Estimates, from a fitted model

For each compound: ML-estimated Poisson ratio; ML-estimated θ_D [K]; ML-estimated thermal conductivity [W/(m K)]; ML-estimated bulk modulus K [gigapascals]; ML-estimated Vickers hardness H_V [HV]
N3Nd2S2Zr3 = 0.26, 400, 14.2, 140, 837
CaAlNi4 = 0.29, 410, 28.6, 130, 693
SrCd3ReSe3S3 = 0.29, 190, 0.76, 41, 209
aluminum boride (AlB) = 0.24, 740, 179, 140, 871
Mn2.7Fe0.3Sn = 0.28, 300, 3.41, 80, 425
cubic hafnium silicide (Hf3Si) (space group Fm-3m, cubic) = 0.26, 260, 6.7, 130, 1087
YSi0.4Ge0.6 = 0.22, 380, 16.4, 90, 583
intermetallic Cu0.9Ni0.1 = 0.33, 350, 195, 150, 376